ML estimates for possibly hypothetical materials (not simulated directly)

crystal & theory & remark & E-modulus [GPa] \\
\hline
amorphous Ta64Ca19Ge17 oxide & ML-r2SCAN+rVV10 & a learned potential made the glass & 83 \\
amorphous B-H-Al-Ni (19 at.% H, 16 at.% Al and 7 at.% Ni, balance B, 2.733 g/cm3) & ML-r2SCAN+rVV10 & a learned potential made the glass & 317 \\
amorphous silicon aluminum phosphorus oxide (Si0.75Al0.2P0.05O1.925) & ML-r2SCAN+rVV10 & a learned potential made the glass & 71 \\
amorphous Sn42Si23Ga19In16 oxide & ML-r2SCAN+rVV10 & a learned potential made the glass & 105 \\
amorphous TaHfAlOx (Ta:Hf:Al = 58:27:15) & ML-r2SCAN+rVV10 & a learned potential made the glass & 108 \\
amorphous Ge-Se-Al (33 at.% Se and 20 at.% Al, balance Ge) & ML-r2SCAN+rVV10 & a learned potential made the glass & 62 \\
amorphous Ta90N5H5 at 2.909 g/cm³ & ML-r2SCAN+rVV10 & a learned potential made the glass & 237 \\
amorphous indium hafnium germanium oxide (In0.74Hf0.17Ge0.09O1.63) & ML-r2SCAN+rVV10 & a learned potential made the glass & 111 \\
amorphous aluminum tungsten hafnium oxide (Al0.56W0.36Hf0.08O2.08) & ML-r2SCAN+rVV10 & a learned potential made the glass & 79 \\
amorphous C40B20N32Si8 at 2.765 g/cm³ & ML-r2SCAN+rVV10 & a learned potential made the glass & 324 \\
amorphous Mg-H-B-N (35 at.% H, 15 at.% B and 8 at.% N, balance Mg, 1.733 g/cm3) & ML-r2SCAN+rVV10 & a learned potential made the glass & 52.1 \\
amorphous Ru-Ti-B (23 at.% Ti and 14 at.% B, balance Ru) & ML-DFT (r2SCAN) & a learned potential made the glass; the modulus is about 15% above a fully relaxed glass's & 166 \\